A machine-learned model estimated all of the following values to approximate the stated functional; they are not calculations or measurements. Some random noise has been added.

If you need the work of separation for the K (110)/PtSi (210) junction incorporating Mg at 6.5 atoms per nm² (remark: not checked against measurements), surrogate r²SCAN gives 0.65 J m-2.
We report the surrogate r²SCAN separation energy per unit area (after relaxation, impurity kept on the side that minimizes the energy) for the interface between Fe (110) and Pd-terminated PdCoO$_{2}$ (0001) containing 4.4 atoms of H per square nanometre (remark: not checked against measurements) as about 4.0 J m-2.
For RuAl (110) bonded to Hf-terminated SrHfO$_{3}$ (101) with an amount of Cl equivalent to 3/4 ML in between (remark: not checked against measurements), the relaxed work of separation (impurity left on the energetically preferred surface) expected from surrogate r²SCAN is 0.30 J m-2.
The surrogate r²SCAN functional places the relaxed work of separation (cost per unit area of detaching the film, with the impurity on the more favourable face) for the Sn (100)/ZrN (110) interface with 7.3 Cl atoms per square nanometre (remark: not checked against measurements) at about 0.0 J m-2.
Evaluating the work of separation after relaxation for the W (110)/CaF$_{2}$ (111) junction incorporating 0.82 ML of Cl (remark: not checked against measurements) with surrogate r²SCAN gives 0.01 J m-2.
For the Mg (0001)/Mo$_{2}$C (111) junction incorporating N at a dose of 9.2e14 cm^-2 (remark: not checked against measurements), the relaxed work of separation (impurity left on the energetically preferred surface) expected from surrogate r²SCAN is 2.8 J m-2.
For Sn (100) on NbO (110) with Cr at an areal density of 6.0 nm^-2 where the two meet (remark: this method has passed no lab check, and failed one on pairs that react), the work of separation (relaxed separated slabs minus the joined interface, per unit area, with the impurity on its preferred side) at the surrogate r2SCAN+rVV10 level of theory is 2.78 J m-2.
Modelling the Cr (110)/Y$_{2}$O$_{3}$ (110) boundary decorated with an amount of Al equivalent to 0.92 ML (remark: not checked against measurements) with surrogate r²SCAN, one finds that the work of separation after relaxation is 1.24 J m-2.
Note on the Ta (110)/AlN (11-20) interface with 2/3 ML of B (remark: this method failed its lab check): interfacial work of separation with surrogate r2SCAN+rVV10 is 3.3 J m-2.
For NiGe (210) covered first with 5.0e14 N atoms per square centimetre and then with TiN (001) (remark: this method has passed no lab check, and failed one on pairs that react), the surrogate r2SCAN+rVV10 interfacial work of separation is 1.8 J m-2.
Here the work of adhesion (energy per area to part the interface into relaxed surfaces, leaving the impurity where the energy is lower) for the Ag (001)/polar orthorhombic hafnia-type HfO$_{2}$ (210) junction incorporating F at 2/3 monolayer coverage (remark: not checked against measurements) is given by surrogate r²SCAN as 1.4 J m-2.
If you need the relaxed work of separation (impurity left on the energetically preferred surface) for a layer of Nb (110) on a substrate of BaO-terminated BaTiO$_{3}$ (001) with H at a dose of 7.4e14 cm^-2 sandwiched between them (remark: this method failed a lab check: a work of adhesion's change between two substrates), surrogate r2SCAN+rVV10 gives 0.6 J m-2.
Using surrogate r²SCAN, we find that the interfacial work of separation (both surfaces relaxed, impurity retained by the one that binds it more strongly) for the Pt (001)/ZrSiO$_{4}$ (100) interface with C at an areal density of 8.2 nm^-2 (remark: not checked against measurements) is 0.4 J m-2.
For an overlayer of Sb (0001) on MoO$_{2}$ (010) with 8.4e14 atoms/cm² of O at the buried interface (remark: this method has passed no lab check, and failed one on pairs that react), the surrogate r2SCAN+rVV10 film-substrate work of separation (including relaxation, with the impurity remaining on the surface where it is more stable) is 0.5 J m-2.
What does surrogate r²SCAN give for the relaxed adhesion energy (work per area to split the interface, minimized over which surface keeps the impurity) of an interface holding Zr at 0.58 monolayer coverage between Cu (111) and Ta$_{2}$C (01-12) (remark: not checked against measurements)? 3.10 J m-2.
The relaxed separation work obtained with surrogate r2SCAN+rVV10 for Nb-terminated Nb$_{2}$AlC (0001) coated with Sn (100), with Si at a dose of 6.0e14 cm^-2 at the boundary (remark: this method has passed no lab check, and failed one on pairs that react) is about 2.0 J m-2.
When Ni (001) in contact with O-terminated PtCoO$_{2}$ (0001) across an interface containing 4.2 atoms of N per square nanometre (remark: this method has passed no lab check, and failed one on pairs that react) is treated with surrogate r2SCAN+rVV10, the relaxed work of separation is about 3.00 J m-2.
Entry for the Sb (0001)/rutile-type TiO$_{2}$ (110) interface with N at a dose of 5.2e14 cm^-2 (remark: this method failed a lab check: a work of adhesion's change between two substrates): surrogate r2SCAN+rVV10 relaxed work of adhesion = 0.5 J m-2.
